Rough figures, taken from calculations and perturbed at random.

Method: approximate r2SCAN+rVV10 with HSE06 band edges; property: hole barrier from the lower sheet into the upper; structure: the antimonene/MoS2 vdW heterojunction (remark: this method failed a lab check: barrier for holes); value: -1.1 eV.
Within the approximate r2SCAN+rVV10 with HSE06 band edges approximation, the hole barrier from the lower sheet into the upper for BiBrTe on MgAl2Se4 (remark: this method failed a lab check: barrier for holes) takes the value about 0.61 eV.
We consider PtSTe on MoSSe (remark: this method failed a lab check: barrier for holes), for which the approximate r2SCAN+rVV10 with HSE06 band edges hole barrier from the lower sheet into the upper is -0.73 eV.
With the approximate r2SCAN+rVV10 with HSE06 band edges functional, the hole barrier from the lower sheet into the upper for Bi2Te3 on ZrNI (remark: this method failed a lab check: barrier for holes) works out to about 0.2 eV.
Approximate r2SCAN+rVV10 with HSE06 band edges | the WTe2/WSTe vdW heterojunction (remark: this method failed a lab check: barrier for holes) | hole barrier from the lower sheet into the upper | 0.4 eV
Approximate r2SCAN+rVV10 with HSE06 band edges predicts the hole barrier from the lower sheet into the upper for the PtSe2/TiNBr vdW heterojunction (remark: this method failed a lab check: barrier for holes) to be about -1.45 eV.
For the PtSeTe/MoTeS vdW heterojunction (remark: unreliable, as it has next to no gap; this method failed a lab check: barrier for holes), we find the approximate r2SCAN+rVV10 with HSE06 band edges hole barrier from the lower sheet into the upper to be -1.08 eV.
The approximate r2SCAN+rVV10 with HSE06 band edges data give the hole barrier from the lower sheet into the upper for Cu2WS4 on InSe (remark: this method failed a lab check: barrier for holes) as about -0.05 eV.
For reference, the approximate r2SCAN+rVV10 with HSE06 band edges hole barrier from the lower sheet into the upper for the MoTe2/GaS vdW heterojunction (remark: this method failed a lab check: barrier for holes) is -1.5 eV.
For the W0.5Mo0.5S2/HfSe2 vdW heterojunction (remark: this method failed a lab check: barrier for holes), we find the approximate r2SCAN+rVV10 with HSE06 band edges hole barrier from the lower sheet into the upper to be about 0.32 eV.
In the case of the Bi2Te2Se/ZrNBr vdW heterojunction (remark: this method failed a lab check: barrier for holes), the hole barrier from the lower sheet into the upper from approximate r2SCAN+rVV10 with HSE06 band edges is -1.5 eV.
We report the approximate r2SCAN+rVV10 with HSE06 band edges hole barrier from the lower sheet into the upper for the HfS3/SnS vdW heterojunction (remark: this method failed a lab check: barrier for holes) as about 1.4 eV.
For reference, the approximate r2SCAN+rVV10 with HSE06 band edges hole barrier from the lower sheet into the upper for the SnSe/BiBrTe vdW heterojunction (remark: this method failed a lab check: barrier for holes) is -1.23 eV.
Method: approximate r2SCAN+rVV10 with HSE06 band edges; property: hole barrier from the lower sheet into the upper; structure: the ZrSeS/PtSeS vdW heterojunction (remark: this method failed a lab check: barrier for holes); value: about -0.55 eV.
Result for BiClTe on GaS (remark: this method failed a lab check: barrier for holes), approximate r2SCAN+rVV10 with HSE06 band edges level, hole barrier from the lower sheet into the upper: -1.21 eV.
The value we adopt for the approximate r2SCAN+rVV10 with HSE06 band edges hole barrier from the lower sheet into the upper of the In2Se3-tet/W0.75Mo0.25Te2 vdW heterojunction (remark: this method failed a lab check: barrier for holes) is 0.50 eV.
The short answer is that the approximate r2SCAN+rVV10 with HSE06 band edges hole barrier from the lower sheet into the upper for the HfSSe/PtTeSe vdW heterojunction (remark: this method failed a lab check: barrier for holes) is about 0.69 eV.
If you need the hole barrier from the lower sheet into the upper for the WSSe/PtSeTe vdW heterojunction (remark: this method failed a lab check: barrier for holes), approximate r2SCAN+rVV10 with HSE06 band edges gives 0.5 eV.
